Surrogate-model predictions

{"compound": "4H-SiC", "space_group": "P63mc", "system": "Ge on Si's site next to In on Si's site", "method": "estimated HSE06", "remark": "shallow levels aren't counted", "(0/-1) acceptor level above the valence band [eV]": 0.38}
{"compound": "Si", "system": "gallium–boron complex (Ga(Si)–B(Si))", "method": "ML-HSE06", "complex binding energy for B(Si)′ + Ga(Si)′ + 2 h⁺ -> (B(Si)-Ga(Si))^{×} (energy released on pairing) [eV]": 0.2}
{"compound": "m-HfO2", "system": "sodium–titanium complex (Na(i)–Ti(Hf))", "method": "ML-estimated HSE06", "remark": "shallow levels aren't counted", "(+2/+1) double donor level above the valence band [eV]": 0.23}
{"compound": "cubic diamond (C)", "system": "cobalt–magnesium complex (Co(i)–Mg(C))", "method": "ML-HSE06", "remark": "shallow levels aren't counted", "(+1/0) donor level above the valence band [eV]": 1.6}
{"compound": "alpha-Al2O3", "space_group": "R-3c", "system": "C on Al's site next to Fe on Al's site", "method": "ML-estimated HSE06", "complex binding energy for C(Al)′ + Fe(Al)′ -> (C(Al)-Fe(Al))′′ (energy released on pairing) [eV]": 0.97}
{"compound": "Ga2O3", "space_group": "C2/m", "system": "Cd migration by the vacancy mechanism, β-phase, on Ga's site, paired with a vacancy of Ga, charge -4", "method": "estimated r2SCAN", "migration barrier [eV]": 1.97}